Estimated by a model fitted to DFT

When substitutional Ag on the Sr site next to Fe at a site normally held by Ti in tetragonal SrTiO3 is calculated with ML-HSE06 (remark: shallow levels aren't counted), the E_C − ε(+2/+1) is 2.99 eV. When Ca occupying one C site directly beside a single As atom replacing Si in 4H-SiC is calculated with surrogate HSE06 (remark: shallow levels aren't counted), the transition level above valence band (+2/+1) is 0.59 eV. When Ga substituting for Ge with a single Au atom replacing Ge as its nearest neighbour in zinc-blende SiGe (an ordered alloy) is calculated with ML-predicted HSE06 (remark: shallow levels aren't counted), the transition level for -1/-2 relative to the VBM is 0.68 eV. We ran surrogate HSE06 on the Sb_Si-Sr_Si pair in orthorhombic Si2N2O (remark: shallow levels aren't counted) and found that its energy of the +1/0 transition above the valence band top is 1.43 eV. When substitutional Lu on the Hf site next to a single Co interstitial in polar orthorhombic HfO2 is calculated with estimated HSE06 (remark: shallow levels aren't counted), the -3/-4 charge-state transition energy above the VBM is 5.97 eV. When substitutional Sr on the Si site as a nearest neighbour of the Nb-on-Si substitution in low quartz (SiO2) is calculated with surrogate HSE06, the complex binding energy, Nb_Si(0) + Sr_Si(-2) → Nb_Si–Sr_Si(-2) is 0.47 eV. When the Be_C-Cl_i complex in diamond is calculated with ML-predicted HSE06 (remark: shallow levels aren't counted), the location of ε(+1/0) above the valence band edge is 1.27 eV. When a complex of Zr in place of one Sn atom and an extra, interstitial H atom in litharge-type SnO is calculated with ML-HSE06, the binding energy in the neutral charge state is 0.14 eV. When the 1NN complex of Cl at a site normally held by N with Zn substituting for Ga in wurtzite GaN is calculated with surrogate HSE06, the complex binding energy with E_F at the conduction band's bottom is 1.25 eV. When a calcium atom occupying a magnesium site next to iron in place of one magnesium atom in MgO (Fm-3m) is calculated with ML-predicted HSE06 (remark: shallow levels aren't counted), the (0/-1) level measured from the valence band maximum is 5.96 eV. When Hf on B's site next to interstitial C in cubic BN is calculated with estimated HSE06, the binding energy (positive if they attract) (Fermi level at the conduction band's bottom) is 2.55 eV. When Li on Si's site next to Na on Si's site in β-Si3N4 is calculated with ML-estimated HSE06, the stabilization energy of the pair in Li_Si(-3) + Na_Si(-2) → Li_Si–Na_Si(-5) is -1.6 eV. When a single Fe atom replacing Sn and a single Nb atom replacing Sn side by side in cassiterite (SnO2) is calculated with ML-estimated HSE06 (remark: shallow levels aren't counted), the +2/+1 charge-state transition energy above the VBM is 0.57 eV. We ran ML-HSE06 on Br on Te's site next to interstitial K in zinc-blende CdTe (remark: shallow levels aren't counted) and found that its thermodynamic +2/0 level above the valence band is 1.42 eV. We ran ML-estimated HSE06 on an extra, interstitial Li atom beside a S atom occupying an O site in HfZrO4 (Pc) (an ordered alloy) (remark: shallow levels aren't counted) and found that its +1/-1 thermodynamic level below the CBM is 0.48 eV. We ran surrogate r2SCAN on the Si interstitial [+4] in ZnS (zinc-blende) and found that its kinetic barrier to long-range diffusion is 1.85 eV. We ran estimated r2SCAN on Ni_int^+1 in ZrO2 (monoclinic) and found that its migration barrier is 2.5 eV. We ran ML-predicted HSE06 on the Br_O-Sn_Al complex in alpha-Al2O3 (R-3c) and found that its pair binding energy for a Fermi level at mid-gap is -0.39 eV. We ran ML-estimated HSE06 on a single Ca atom replacing In adjacent to one Ge atom in place of a host In atom in bixbyite In2O3 and found that its pair binding energy at total charge 0 is 0.55 eV. When a complex of a Be atom occupying an Al site and Sn at an Al site in wurtzite AlN (P63mc) is calculated with estimated HSE06, the binding energy (positive if they attract) (Be_Al(-1) + Sn_Al(+1) → Be_Al–Sn_Al(0)) is 0.7 eV. We ran ML-predicted HSE06 on the O vacancy and the C_O substitutional defect on neighbouring sites in anatase TiO2 and found that its binding energy (positive if they attract) (between neutral defects) is 1.58 eV. We ran estimated HSE06 on zinc substituting for germanium beside phosphorus at a germanium site in germanium and found that its binding energy (positive if they attract) (between neutral defects) is 1.65 eV. We ran estimated HSE06 on Be interstitial in the +2 charge state in bixbyite Sc2O3 and found that its long-range migration barrier is 1.85 eV. We ran estimated HSE06 on the Ba_Ga-H_i pair in zinc-blende GaP (F-43m) and found that its binding energy, neutral complex from neutral partners is 2.32 eV.